Wherever a method is named below, the value is a machine-learned estimate of what it would give, not a calculation or measurement. Some random noise has been added.

Turning to the Zn_Si substitutional defect and a single Sc atom replacing Ge on neighbouring sites in SiGe, ordered as zinc blende (the real alloy is random), the ML-HSE06 neutral-pair binding energy amounts to 1.1 eV.
The ML-HSE06 result for the pair binding energy (neutral charge states, negative if unbound) of the nearest-neighbour pair of Bi substituting for Ge and a single Bi atom replacing Ge in SiGe, ordered as zinc blende (the real alloy is random) is 0.3 eV.
For reference, the ML-HSE06 binding energy (neutral pair relative to its separate neutral parts, positive if bound) for CeO2 containing one Zr atom in place of a host Ce atom and an interstitial Fe atom as nearest neighbours is 1.6 eV.
For the Cd/Si(111) interface with a single Ni interstitial (remark: an idealized interface), the ML-r2SCAN interfacial dopant segregation energy is -0.7 eV.
At the ML-r2SCAN level, the dopant segregation energy for In substituting for Ge at the boundary between Ge(001) and a film of Zr2Si (relaxed from COD 2310931) (remark: an idealized interface) is about -1.11 eV.
